# Properties predicted by machine learning for materials that may not exist (not simulated directly)

We ran ML-r2SCAN on InGaP₂(001) with a LaRu₂ overlayer and found that its interface energy is -1.86 J/m².